# Neural-network predictions for materials that may not exist (not calculations)

[ML-r²SCAN+rVV10] KMg2Cd2As3 (R-3m), (0001) face: ionization energy = 1.95 eV